Neural-network predictions for materials that may not exist

Ti2N/AlGaN2(10-10) contact
functional: ML-r2SCAN meta-GGA
areal energy density of the interface: -0.14 J/m2

Sr5H10Se6S4O30 [P-1]
functional: ML-r2SCAN+rVV10
formation energy from the elements: -1.66 eV/atom

Zn3MgO4 [Pmn2_1], interstitial H atom, under the most favorable growth conditions for the defect
functional: ML-r2SCAN with HSE06 band edges
remark: further charges may be stable
defect formation energy with EF halfway between the VBM and CBM: 0.64 eV

CrAg3La2Mg3F18 [P1]
functional: ML-r2SCAN meta-GGA
B0: 69 GPa

Zr4AsP2 [Cmcm]
functional: ML-r2SCAN meta-GGA
electron-phonon resistivity at 300 K: 81 μΩ cm

amorphous SiO2–B2O3–BaO (85.6 mol% SiO2, 7 mol% B2O3, 7.5 mol% BaO)
functional: ML-r2SCAN meta-GGA
remark: a learned potential made the glass
εs: 4.63

amorphous Si0.78Zr0.13Mg0.09O0.5N0.94
functional: ML-r2SCAN+rVV10
remark: a learned potential made the glass
elastic modulus: 174 GPa

amorphous (CaO)0.54(ZrO2)0.27(SnO2)0.19
functional: ML-r2SCAN+rVV10
remark: a learned potential made the glass
elastic modulus: 98 GPa

IrSn/Ge(001) contact
functional: ML-r2SCAN with HSE06 band edges
remark: this method failed a lab check
Schottky barrier height for electrons: 0.67 eV

Bi3PtSr [P4_2/mnm]
functional: ML-r2SCAN meta-GGA
formation energy from the elements: -0.48 eV/atom

Sr2Nb3O8 [C2/m]
functional: ML-PBEsol+U
remark: without LO-TO splitting
highest phonon wavenumber at q = 0 (without LO–TO splitting): 677 cm^-1

Li6Ba6SbO24As5 [P1]
functional: ML-r2SCAN meta-GGA
r2SCAN electronic dielectric constant: 2.98

SbAsO3 [P2_1/c], P replacing Sb
functional: ML-HSE06 hybrid DFT
remark: further charges may be stable
charge-state transition level (0/1-) referenced to the VBM: 3.66 eV

orthorhombic perovskite-type CaSnO3(001)/CoAl(110) interface
functional: ML-r2SCAN+rVV10 with HSE06 band edges
Schottky barrier height for electrons: 0.42 eV

UMg2Tl2S6 [C2/m]
functional: ML-r2SCAN+rVV10
predicted Eg: 1.05 eV

Cu3Ga8NbLi6S18 [P-1]
functional: ML-r2SCAN+rVV10
remark: without LO-TO splitting
highest phonon wavenumber at q = 0 (without LO–TO splitting): 426 cm^-1

La2Si2O7 [C2/m], Ga replacing O, under the most favorable growth conditions for the defect
functional: ML-r2SCAN with HSE06 band edges
remark: further charges may be stable
defect formation energy with EF halfway between the VBM and CBM: 3.13 eV

La2ErO4Br [P4/mmm], Se replacing Br
functional: ML-HSE06 hybrid DFT
remark: further charges may be stable; 4f levels left out
charge-state transition level (0/1-) referenced to the VBM: 1.40 eV

CuAu3(111) on top of Sm2O2S(0001)
functional: ML-r2SCAN+rVV10
remark: this method failed a lab check
work of interfacial separation: 0.90 J/m2

junction between Si0.6875Ge0.28125Sn0.03125 and Si1−xGex (x = 0.28125), (001) orientation, at the in-plane lattice constant of Si0.40625Ge0.59375
functional: ML-HSE06 + spin-orbit coupling
remark: this method failed a lab check
valence-band edge of Si0.6875Ge0.28125Sn0.03125 above that of Si0.71875Ge0.28125: 0.03 eV

amorphous Zr53Ni28Ti19 (at.%)
functional: ML-r2SCAN meta-GGA
remark: a learned potential made the glass
energy of formation: -0.13 eV/atom

Cu2Cs3I3Br3 [I4/mmm]
functional: ML-r2SCAN meta-GGA
modulus of rigidity (G): 6.9 GPa

junction between PbHfO3 and SrZrO3, (001) orientation, at the in-plane lattice constant of KTa0.75Nb0.25O3
functional: an ML model of a dielectric-dependent hybrid + spin-orbit coupling
remark: this method failed a lab check
conduction-band edge of SrZrO3 above that of PbHfO3: 1.69 eV

Rh3O4F [C2/c]
functional: ML-r2SCAN meta-GGA
predicted Eg: 0.37 eV